Estimates, from a fitted model

Columns: ML-estimated bulk modulus K [gigapascals]; ML-estimated enthalpy of formation [eV/atom]
Bi2EuO4 = 41 -2.0
PdNi2O4 = 170 -1.0
BeH = 41 0.04
Cu4La3Al4 = 71 -0.39
W2MoS6 (space group P-6m2) = 55 -0.9
BeGa2Te4 = 40 -0.45
TlK2SbTe3 = 14 -0.64
V8O = 190 -0.47
SrFeSi2O6 = 110 -3.0
AgH2 = 43 0.22
ZrTa2O7 = 170 -3.3
Ba3Ir2O7 = 120 -2.1
Cs2SN2O5 = 16 -1.2
Hf2Sm2O7 = 180 -3.8
Zr2TlFe5O11 = 140 -2.2
PtRb2Br6 = 14 -1.2